Learned estimates of DFT results for possibly hypothetical materials:

At the ML-r²SCAN on a learned potential's paths level, Mg migration by the vacancy mechanism in MgLa2O4 (Fd-3m) (charge: 2, path: the easiest) shows a diffusion energy barrier of 1.4 eV.
At the ML-HSE06 level, KTlRhF6 (R-3) shows an electronic part of the relative permittivity (ε_el) of 2.9.
At the ML-r²SCAN level, K3Mn2O8 (R-3m) shows an estimated bandgap of 0.0 eV.
At the ML-r²SCAN+rVV10 with HSE06 band edges level, scandium on the zirconium site (ScZr) in Mo2ZrO8 (C2/m, #12) (in the growth that favours it most) (remark: further charges may be stable) shows a formation energy with the Fermi level at midgap of 0.8 eV.
According to ML-r²SCAN, amorphous Al2O3–Ta2O5–Y2O3 (74 mol% Al2O3, 15 mol% Ta2O5, 11 mol% Y2O3) (remark: a learned potential made the glass) has an estimated bandgap energy with band tails included of 4.0 eV.
According to ML-r²SCAN+rVV10 with HSE06 band edges, Os (0001)/fluorite-type ThO2 (110) has a barrier height Φ_Bn of 3.3 eV.
At the ML-r²SCAN level, a dilute Sn solute in Ag (Fm-3m) shows a heat of solution with respect to the pure elemental solute of 0.0 eV.
According to ML-r²SCAN+rVV10, amorphous Ge49Se43Te8 (remark: a learned potential made the glass) has a tensile modulus of 29 GPa.
According to ML-r²SCAN, a (0001)-oriented surface of Au2HfAs2 (P-3m1, #164) has a work function φ of 4.7 eV.
At the ML-r²SCAN level, In3ScO3 (R-3, #148) shows an estimated bandgap of 0.0 eV.
At the ML-r²SCAN level, Be2CaSi2O7 (Pnma, #62) shows a formation energy of -3.1 eV atom⁻¹.
At the ML-HSE06 level, Y3Zr3Al3GeRu3 (Pc) shows an estimated bandgap of 0.0 eV.
At the ML-r²SCAN level, Cr4Al15TiZr11P4 (Cm, #8) shows a shear modulus G of 89 GPa.
At the ML-r²SCAN+rVV10 with HSE06 band edges level, aluminum on the silicon site (AlSi) in SnMg2SiAs4 (I-4, #82) (in the growth that favours it most) (remark: further charges may be stable) shows a formation energy with the Fermi level at midgap of 0.3 eV.
According to ML-r²SCAN+rVV10, SnCaSe3 (Pnma, #62) (remark: without LO-TO splitting) has an ω_max(Γ) of 252 cm⁻¹.
At the ML-r²SCAN level, amorphous Si0.62Mg0.34Ti0.04O1.17N0.33 (remark: a learned potential made the glass) shows a formation energy of -2.5 eV atom⁻¹.